Within ML-r²SCAN, disodium selenate (space group Pnma, no. 62) is found to have a ΔHf of -1.48 eV/atom. Within an ML model of the study of adsorption in HSE06 (starting from r2SCAN+rVV10's structures), a (11-1)-oriented surface of Cr5 Ge2 V1 (space group P21/m, no. 11) is found to have an adsorption energy E_ads of O at the HSE06 level of -1.86 eV. Within ML-r²SCAN, In4 Ni2 Y3 (space group P-6, no. 174) is found to have a ΔHf of -0.59 eV/atom. Bi on the Pb site (Bi_Pb) in As5 Bi5 O25 Pb3 Sn2 (space group P21, no. 4) was studied in ML-HSE06 (remark: further charges may be stable), where its (0/−) charge transition level above the VBM equals 3.27 eV. Within ML-r²SCAN, B4 Be4 Sb4 Se1 Te3 (space group P-1, no. 2) is found to have a clamped-ion permittivity ε∞ computed with the r2SCAN functional of 9.8. Within ML-r2SCAN+U on a learned potential's paths, Al vacancy hopping in Al1 Hf2 O4 (space group I41/a, no. 88) (ion charge: 2, path: the easiest) is found to have an activation barrier for hopping of 1.56 eV. Within ML-r²SCAN, a (010)-oriented surface of La2 P1 Pt8 (space group Amm2, no. 38) is found to have a H adsorption energy (r2SCAN) of -1.00 eV. amorphous Ta58Pb25Ni17 oxide was studied in ML-r²SCAN (remark: a learned potential made the glass), where its static dielectric constant equals 19.7.